According to ML-r²SCAN, melt-quenched amorphous Al0.61Si0.39O1.071N0.416 (remark: a learned potential made the glass) has an estimated gap with tail states of 3.44 eV.
At the ML-r2SCAN+U level, V_{O}⁰ in Mn2H4C2SeSO12 (C2/m) (under oxygen-rich conditions) shows a formation energy of 1.69 eV.
According to ML-r2SCAN+rVV10, the Rh(111)/WS2 monolayer contact has a unrelaxed work of separation of 1.45 J/m².
At the ML-r²SCAN level, a (011)-oriented surface of W3O7(AsO4) (P212121) shows a work function of 6.72 eV.
At the ML-r²SCAN level, Na2TmSO4(PO4) (Ibca) shows an electron effective mass of 0.55 m_e.
According to ML-r²SCAN, BiGa15Te8Se32 (I-4) has an estimated band gap of 1.45 eV.
At the ML-r2SCAN+rVV10 level, intermetallic K6CdPb8 (Pa-3) shows a bulk modulus of 15.1 GPa.
According to ML-r2SCAN+rVV10 with HSE06 band edges, P21/m Ta2Se3(10-1) on P63/mmc SrAgP(10-10) (remark: this method failed a lab check) has an electron barrier of 1.08 eV.